Estimated by a model fitted to DFT

estimated HSE06 hybrid DFT run on 3C-silicon carbide (F4̄3m), oxygen–cobalt complex (O_{Si}–Coᵢ) (remark: shallow levels aren't counted) finished: (+2/+1) CTL above the VBM = 0.61 eV
ML-estimated HSE06 hybrid DFT run on beta-gallium(III) oxide, iron–lanthanum complex (FeGa–LaGa) (remark: shallow levels aren't counted) finished: acceptor ionization energy (0/-1) = 3.73 eV
ML-estimated HSE06 hybrid DFT run on 2H-tungsten diselenide, iron–nitrogen complex (Fe_{W}–Nᵢ) (remark: shallow levels aren't counted) finished: (+2/+1) CTL above the VBM = 0.06 eV
surrogate HSE06 hybrid DFT run on zinc-blende SiGe, antimony–tantalum complex (SbSi–TaGe), modeled as an ordered alloy (remark: shallow levels aren't counted) finished: (+2/+1) CTL above the VBM = 0.79 eV